Output of a DFT surrogate for real and hypothetical materials.

ordered Ba0.4Ca0.6AlGe (P-6m2); ML-r2SCAN meta-GGA; C_abs/V of a small sphere in water (400–700 nm): 12.1 μm²/μm³